According to ML-r2SCAN, rhombohedral Al6 B8 Mg2 O27 Sr4 in #155 has a total (electronic + ionic) dielectric constant of 6.09.